Estimates, from a fitted model

Table. ML-estimated melting point [K].
KTlO2: 1400
HoO: 2900
Ho2NiPb6: 1000
niobium(III) chloride: 820
NiSbSI3: 690
PdBr4: 420
Au3Bi2: 830
SbHS2: 590
Li5Al2: 750
Rh2CoAs: 1400
CuMn(CN)4: 760
Na3TmAs2: 1300
BeP2: 1600
PtBr4O12: 510
SrLi2F4: 1100
K3Ir2: 790
Sn4S17: 650
SrMn: 1100
PPbPd3: 1100
LaSn2: 1500
Mg6SnO8 (Fm-3m): 2400
Pr2Zn: 990
BeCuAs: 1200
OsSe4: 920
Rb6BeCu3Cl14: 670
BeS3Zn2: 1700
K3LaCl6: 940
V6PrS8: 1900
MnPd2: 1600
Li4AlTlZn2Te6: 1000
SRu: 1700
Ti3V4Cu3O19: 1500